Machine-learning estimates, not calculations

| Crystal | Space group | Case | Theory | Remark | (-/2-) thermodynamic transition level above the valence band edge [eV] |
|---|---|---|---|---|---|
| 4H-SiC | P6$_3$mc, No. 186 | Mg-on-C substitution next to a Ge-on-Si substitution | ML-HSE06 | shallow levels aren't counted | 2.09 |